Estimates, from a fitted model

compound | ML-estimated heat of formation [eV/atom]
Gd-Rh compound Gd5Rh4 (No. 62): -0.70
Co0.77Zn0.23Fe2O4 (cobalt zinc iron oxide): -1.65
GeFe2O5: -1.77
GdO (gadolinium(II) oxide): -3.13
HfTiNi: -0.36
Na2PtCl4 (sodium platinum chloride): -1.45
Ga2AgIBr6: -0.87
Pd-Pt compound PdPt2: -0.01